Source of all values: a machine-learned model estimating the named method's output, not calculations or measurements. Some random noise has been added.

Using surrogate HSE06, we find that the pairing energy for neutral defects (energy cost of separating the pair) for the H-P pair (HO–PTi) in rutile TiO2 is 2.47 eV.
The segregation energy (minimum dopant energy over interface sites minus its energy within the semiconductor) for Au (fcc) on Si(111) with the carbon-on-Si substitution at the interface (remark: an idealized interface), according to surrogate r2SCAN, is -0.32 eV.
Surrogate r2SCAN | niobium at an interstitial site at the buried interface of Ta2Co-covered Si(001) (remark: an idealized interface) | interfacial segregation energy (energy at the preferred interface site, taking the semiconductor interior as zero) | -1.9 eV
When the H_O-Sr_Al associate in corundum (aluminium oxide) is treated with surrogate HSE06, the binding energy (positive if they attract) (between neutral defects) is about 2.23 eV.
Surrogate HSE06 puts the binding energy Eb for neutral defects (> 0 is attractive) for a defect pair of interstitial N and vanadium at a substitutional site in elemental silicon (Si) at 2.9 eV.
What does surrogate HSE06 give for the binding energy (positive if they attract) (between neutral defects) of a pair made of antimony at the beryllium position and molybdenum at the beryllium position (SbBe–MoBe) in wurtzite beryllium oxide (P6_3mc)? 0.91 eV.
In surrogate HSE06, the binding energy (positive if they attract) (between neutral defects) associated with Fe on Ge's site next to interstitial O in zinc-blende SiGe (F-43m, an ordered alloy) is about 0.2 eV.
The surrogate HSE06 data give the E_bind for neutral pair from neutral constituents (positive if bound) for Bi on Ga's site next to O on Sb's site in zinc-blende GaSb (F-43m) as 1.79 eV.
Evaluating the binding energy for neutral pair from neutral constituents (positive = bound) for a Ta–Co defect pair (Ta_{Si}–Co_{i}) in zinc-blende SiGe (F-43m, cubic, an ordered alloy) with surrogate HSE06 gives about 1.5 eV.
If surrogate HSE06 is used for a substitutional Cd impurity at the B site paired with a substitutional Na impurity at the B site in cubic boron monoarsenide (F4̄3m, #216), the resulting pairing energy (neutral pair from neutral constituents, positive = bound) is about 0.92 eV.
Within surrogate HSE06, the association energy (positive = bound) for neutral pair from neutral constituents for interstitial Mn next to interstitial Mo in wurtzite GaN (P63mc) comes to about 2.09 eV.
